| crystal | theory | remark | result |
|---|---|---|---|
| amorphous 25.8Ta₂O₅–46.5GeO₂–27.7MgO (mol%) | ML-hybrid DFT (HSE06) | a learned potential made the glass | predicted gap with tail states 4.8 eV |
| amorphous Ge₂₄Ga₁₂S₆₄ | ML-hybrid DFT (HSE06) | a learned potential made the glass | predicted gap without tail states 2.8 eV |
| amorphous Se35La32Ta33 oxide | ML-DFT (r2SCAN) | a learned potential made the glass | predicted gap with tail states 3.5 eV |
| amorphous Sb32S52Te16 | ML-r2SCAN+D3 | a learned potential made the glass | predicted gap without tail states 1.2 eV |
| amorphous Ge₂₁Si₇Te₇₂ | ML-r2SCAN+D3 | a learned potential made the glass | predicted gap without tail states 1.0 eV |
| amorphous 74TiO₂–19SiO₂–7SrO (mol%) | ML-hybrid DFT (HSE06) | a learned potential made the glass | predicted gap with tail states 4.1 eV |
| amorphous La₀.₄₅Si₀.₃₁Y₀.₂₄O₁.₀₂₆N₀.₄₁₉ | ML-DFT (r2SCAN) | a learned potential made the glass | predicted gap with tail states 3.0 eV |
| amorphous Si₁₁Ga₈Sb₃Se₇₈ | ML-hybrid DFT (HSE06) | a learned potential made the glass | predicted gap without tail states 2.1 eV |
| amorphous S53Ta29Sc18 oxide | ML-hybrid DFT (HSE06) | a learned potential made the glass | predicted gap with tail states 4.9 eV |
| amorphous As54Sr46 oxide | ML-DFT (r2SCAN) | a learned potential made the glass | predicted gap with tail states 3.5 eV |
| amorphous Ge₁₉Se₆₁S₂₀ | ML-hybrid DFT (HSE06) | a learned potential made the glass | predicted gap without tail states 2.5 eV |
| amorphous 61.3Al₂O₃–32.3SrO–6.5SiO₂ (mol%) | ML-DFT (r2SCAN) | a learned potential made the glass | predicted gap with tail states 4.0 eV |